Note: every value here is a machine-learned estimate of the named method's result; none was calculated or measured. Some random noise has been added.

The estimated r²SCAN data give the separation energy per unit area (after relaxation, impurity kept on the side that minimizes the energy) for the Ba(110)/LaB$_{6}$(111) junction incorporating 6.7e14 atoms/cm² of nitrogen (remark: not checked against measurements) as 2.0 J/m².
Within the estimated r²SCAN approximation, the relaxed film-substrate work of separation for α-cristobalite-structured SiO$_{2}$(101) covered first with 2.4e14 fluorine atoms per square centimetre and then with Rh(111) (remark: not checked against measurements) takes the value 0.5 J/m².
We consider a film of Sn(100) on MoB(110) with 8.9e14 atoms/cm² of nitrogen at the interface (remark: not checked against measurements), for which the estimated r²SCAN relaxed work of separation is 0.48 J/m².
Result for Ni(111) on RuO$_{2}$(110) with chlorine at a dose of 7.7e14 cm^-2 where the two meet (remark: this method has passed no lab check, and failed one on pairs that react), estimated r2SCAN+rVV10 level, relaxed work of separation (impurity left on the energetically preferred surface): about 0.33 J/m².
In the estimated r²SCAN description of a film of Cu$_{3}$Au(111) on AlF$_{3}$(10$\bar{1}$0) with 2.5 atoms/nm² of fluorine at the interface (remark: not checked against measurements), the relaxed work of adhesion is 0.5 J/m².
The estimated r²SCAN prediction for the relaxed work of separation of Au(001) on Li$_{2}$O(110) with fluorine at 5.7 atoms per nm² trapped beneath the film (remark: not checked against measurements) is 0.77 J/m².
According to estimated r2SCAN+rVV10, the work of separation after relaxation for Ir(111) on ZnAl$_{2}$O$_{4}$(001) with carbon at an areal density of 13.8 nm^-2 where the two meet (remark: this method failed a lab check: a work of adhesion's change between two substrates) equals about 1.32 J/m².
We consider a film of Pd(111) on MoO$_{2}$(100) with an amount of chlorine equivalent to 1/3 ML at the interface (remark: this method has passed no lab check, and failed one on pairs that react), for which the estimated r2SCAN+rVV10 interfacial work of separation is 0.9 J/m².
The estimated r²SCAN data give the film-substrate work of separation (including relaxation, with the impurity remaining on the surface where it is more stable) for Si-terminated Ti$_{3}$SiC$_{2}$(0001) coated with NiAl(110), with oxygen at 3.4 atoms per nm² at the boundary (remark: not checked against measurements) as 1.8 J/m².
When the Ca(111)-on-B-terminated W$_{2}$B(001) interface carrying 3.2 atoms/nm² of oxygen (remark: this method has passed no lab check, and failed one on pairs that react) is treated with estimated r2SCAN+rVV10, the relaxed work of separation (impurity left on the energetically preferred surface) is 1.74 J/m².
For reference, the estimated r2SCAN+rVV10 work of separation for the TiN(001)/tetragonal zirconia-structured HfO$_{2}$(101) junction incorporating sulfur at 11.1 atoms per nm² (remark: this method failed a lab check: a work of adhesion's change between two substrates) is 0.40 J/m².
System: the Rh(111)/SrHfO$_{3}$(001) interface after the addition of sulfur at a dose of 1.2e15 cm^-2 (remark: not checked against measurements); functional: estimated r²SCAN; interfacial work of separation (both surfaces relaxed, impurity retained by the one that binds it more strongly): about 0.5 J/m².
The estimated r2SCAN+rVV10 data give the film-substrate work of separation (including relaxation, with the impurity remaining on the surface where it is more stable) for the Nb(110)/MgF$_{2}$(101) stack with 13.1 chlorine atoms per square nanometre between the layers (remark: this method failed a lab check: a work of adhesion's change between two substrates) as 0.5 J/m².
The predicted work of separation for an overlayer of Pd(001) on polar orthorhombic hafnia-structured ZrO$_{2}$(110) with 9.0 atoms/nm² of silicon at the buried interface (remark: not checked against measurements), using estimated r²SCAN, is 1.3 J/m².
What does estimated r²SCAN give for the film-substrate work of separation (including relaxation, with the impurity remaining on the surface where it is more stable) of a film of Nb(110) on PtCoO$_{2}$(01$\bar{1}$2) with silicon at 0.83 monolayer coverage at the interface (remark: not checked against measurements)? 2.3 J/m².
We consider NiSi(111) coated with NiAl(110), with 5.3e14 sulfur atoms per square centimetre at the boundary (remark: not checked against measurements), for which the estimated r²SCAN relaxed separation energy per unit area is 0.60 J/m².
If estimated r2SCAN+rVV10 is used for In(101) on Ta-terminated Ta$_{2}$N(0001) with zirconium impurities at 8.3e14 cm⁻² where the two meet (remark: this method has passed no lab check, and failed one on pairs that react), the resulting work of separation after relaxation is 3.0 J/m².
